Neural-network predictions

[ML-r2SCAN+rVV10] P63/mmc CuScO2(10-10) on P-4m2 InGaAs2(100) [zincblende (110)]: dipole-induced potential shift at the interface = -0.47 eV
[ML-r2SCAN] monoclinic La₂Mg₆ScCu₅Au₄ in C2/m: speed of sound (longitudinal) = 3.85 km s⁻¹
[ML-r2SCAN] VRh4Al5 in Imm2: density of states at the Fermi level with spin-orbit coupling = 0.253 per eV per atom
[ML-r2SCAN+rVV10 with HSE06 band edges] Pm-3m NdHg(110) on Cmc21 Si2N2O(110) (remark: this method failed a lab check; 4f levels left out): Schottky barrier height for holes = 3.32 eV
[ML-r2SCAN] Ti5Pd25Te8 in I4/m: wavelength of the reflectance dip = 486 nm
[ML-r2SCAN] Y4In9Ag8Pt3 in P21/c: magnetization M = 0.000 Bohr magnetons per atom
[ML-r2SCAN] monoclinic CaB₈O₁₁(OH)₄ in P2₁, at 300 kelvin: heat-carrier mean free path (median) = 13.4 nm
[ML-r2SCAN+U] trigonal Ba₃Mn₂GeO₉ in P3̄m1, at 300 kelvin: phonon frequency below which 50% of the heat is carried = 70.9 1/cm